Neither calculated nor measured, every value below is a machine-learned model's estimate of what the named method would find. Some random noise has been added.

The ML-estimated HSE06 association energy (energy released on pairing) for neutral defects for a cobalt–tungsten defect pair (Coᵢ–Wᵢ) in wurtzite BeO is 1.7 eV.
Entry for a single Te atom replacing Si at the buried interface of NiGa (CsCl type)-covered Si(100) (remark: an idealized interface): ML-estimated r2SCAN interfacial segregation energy = -1.5 eV.
In ML-estimated r2SCAN, the minimum segregation energy (interface minus semiconductor interior, at the most favourable site) associated with a single Mo interstitial where Yb3Ge5 meets Ge(100) (remark: an idealized interface) is about -2.4 eV.
Entry for Cr on Cd's site next to Se on Te's site in zinc-blende CdTe (F-43m): ML-estimated HSE06 binding energy (neutral pair from neutral constituents, > 0 is attractive) = 0.5 eV.
Based on ML-estimated r2SCAN+rVV10, the separation energy per unit area (after relaxation, impurity kept on the side that minimizes the energy) for the Pb(111)/RuB2(110) junction incorporating a sheet density of 3.6e14 F atoms per cm² (remark: this method has passed no lab check, and failed one on pairs that react) is estimated at about 0.9 J/m^2.
The entry for the In(101)/RuO2(110) junction incorporating an amount of N equivalent to 0.40 ML (remark: this method has passed no lab check, and failed one on pairs that react) records the ML-estimated r2SCAN+rVV10 work of adhesion (energy per area to part the interface into relaxed surfaces, leaving the impurity where the energy is lower) as 1.9 J/m^2.
The ML-estimated r2SCAN+rVV10 functional places the separation energy per unit area (after relaxation, impurity kept on the side that minimizes the energy) for the Sn(100)/B-terminated HfB2(0001) interface with O at a dose of 2.9e14 cm^-2 (remark: this method has passed no lab check, and failed one on pairs that react) at 1.8 J/m^2.
For a system consisting of interstitial Cu next to interstitial Ti in bixbyite In2O3 (Ia-3), the ML-estimated HSE06 binding energy (isolated defects minus complex) for neutral defects is 0.4 eV.
Turning to the N-Fe pair (N_Ge–Fe_i) in zincblende GeSi (an ordered alloy), the ML-estimated HSE06 E_bind (positive = bound) for neutral pair from neutral constituents amounts to about 1.82 eV.
For the Si-on-S substitution adjacent to substitutional H on the S site in 1L-WS2, the binding energy (drop in energy from two distant neutral defects to one neutral pair) at the ML-estimated HSE06 level of theory is 1.04 eV.
The ML-estimated r2SCAN+rVV10 data give the interfacial work of separation for the Ba(110)/Sc2O3(110) junction incorporating 1.1e15 atoms/cm² of Si (remark: this method failed a lab check: a work of adhesion's change between two substrates) as about 0.5 J/m^2.
Method: ML-estimated r2SCAN; property: interfacial work of separation; structure: the In(101)/B-terminated VB2(0001) junction incorporating 7.2 atoms of Ti per square nanometre (remark: not checked against measurements); value: about 2.2 J/m^2.
[ML-estimated r2SCAN] The interfacial dopant segregation energy for the VGe2/Si(111) interface with an extra Al atom between lattice sites (remark: an idealized interface) is -2.9 eV.
Density functional theory with ML-estimated HSE06 puts the binding energy of the added interstitial for Pd at an interstitial site attached to a complex of one vacancy and four Be on adjoining lattice sites in diamond-cubic Ge (Fd-3m) (remark: all defects neutral) at 2.4 eV.
For the relaxed work of adhesion for the RuAl(110)/Y-terminated YB2(11-21) junction incorporating 1.3e15 atoms/cm² of Si (remark: not checked against measurements), the ML-estimated r2SCAN value is about 2.83 J/m^2.
In the ML-estimated r2SCAN description of the Zn_Ge substitutional defect where Mo meets Ge(111) (remark: an idealized interface), the solute segregation energy (energy with the dopant at its preferred interface site less that with it in the semiconductor) is -0.75 eV.
